ML estimates for known or invented materials (not first-principles results).

At the ML-r2SCAN+U and HSE06 level, Cl2 Np1 O2 [#62] shows an ion-clamped dielectric constant of 3.54.
According to ML-PBEsol+U, Sb8Se3S9 [P-1] has an ion-clamped dielectric constant of 12.9.